Machine-learning estimates, not calculations

crystal & symmetry & system & theory & result \\
\hline
HfSiO4 & - & W atom at an interstitial site carrying total charge +3, zircon-type & ML-r2SCAN & rate-limiting migration barrier 1.06 eV \\
GaAs & F-43m & I migration by the vacancy mechanism, zinc-blende, on As's site, paired with a vacancy of As, charge +3 & ML-r2SCAN & migration enthalpy 2.61 eV \\
Y2O3 & Ia-3 & Ar migration by the interstitial mechanism, bixbyite, charge -2 & ML-r2SCAN & migration barrier 1.59 eV \\
LaAlO3 & R-3c & vanadium migration by the interstitial mechanism, rhombohedral, charge +2 & ML-estimated HSE06 & migration barrier 1.93 eV \\